Estimated by a model fitted to DFT

| Formula | Functional | Remark | Work of separation W$_{sep}$ [J/m2] |
|---|---|---|---|
| NaLuS$_{2}$(10$\bar{1}$4)/GdGaO$_{3}$(001) stack | surrogate r²SCAN+rVV10 | - | 1.1 |
| R-3m KLaS2(0001) on P21/c NdCuS2(001) | surrogate r²SCAN+rVV10 | - | 0.4 |
| Nb$_{5}$Te$_{4}$(100)/Ti$_{3}$Se$_{4}$(10$\bar{1}$0) stack | surrogate r²SCAN+rVV10 | - | 1.2 |
| YIr$_{2}$(111)/HfIr$_{3}$(111) stack | surrogate r²SCAN+rVV10 | - | 4.7 |
| Rb$_{2}$Te(111)/rhombohedral Ga$_{2}$O$_{3}$(0001) stack | surrogate r²SCAN+rVV10 | - | 0.7 |
| Na(110)/lithium niobate-structured LiTaO$_{3}$(10$\bar{1}$0) interface | surrogate r²SCAN+rVV10 | this method failed a lab check: a work of adhesion's change between two substrates | 0.8 |
| TaB(010)/bcc W(111) stack | surrogate r²SCAN+rVV10 | - | 5.5 |
| V(110) on CaWO4(001) (scheelite structure) | surrogate r²SCAN+rVV10 | this method failed a lab check: a work of adhesion's change between two substrates | 2.2 |
| Ag(001) on TaN-ended TaN(10−11) (tungsten carbide structure) | surrogate r²SCAN+rVV10 | this method has passed no lab check, and failed one on pairs that react | 2 |
| Sr$_{2}$Si(100)/TiO$_{2}$(101) [I4$_{1}$/amd] stack | surrogate r²SCAN+rVV10 | - | 1.4 |
| HfRu(100)/TiRu(111) stack | surrogate r²SCAN+rVV10 | - | 4.9 |
| RuAl(110)/NaF(100) stack | surrogate r²SCAN+rVV10 | this method failed a lab check: work of separation | 0.4 |
| NiGe(001)/Pt(111) stack | surrogate r²SCAN+rVV10 | - | 3.5 |
| PtGe(011)/Ag(110) stack | surrogate r²SCAN+rVV10 | - | 1.8 |
| C2/c Nb2O5(100) on Fm-3m NaH(100) | surrogate r²SCAN+rVV10 | - | 0.6 |
| Fd-3m PrPt2(110) on Fm-3m Pd(110) | surrogate r²SCAN+rVV10 | - | 4 |